This document contains no calculations or measurements, only machine-learned estimates of what each named method would give. Some random noise has been added.

What does ML-estimated DFT-HSE06 give for the binding energy (positive if they attract) (between neutral defects) of Pt_Ge-Ni_Ge in zinc blende Si0.5Ge0.5 (ordered alloy structure)? 0.00 eV.
The value we adopt for the ML-estimated DFT-HSE06 interstitial-to-cluster binding energy of a vacancy whose nearest neighbours include four Ga in Si-I after capturing a single C interstitial (remark: all defects neutral) is about 3.8 eV.
The binding energy Eb for neutral defects (positive if bound) that ML-estimated DFT-HSE06 assigns to a fluorine–gallium defect pair (F_Ge–Ga_Si) in zinc-blende SiGe (an ordered alloy) is about 1.4 eV.
Using ML-estimated DFT-HSE06, we find that the trap binding energy (last interstitial only, all species neutral, positive if trapped) for the Si2V complex in Ge with an extra Cr atom between lattice sites attached is 3.96 eV.
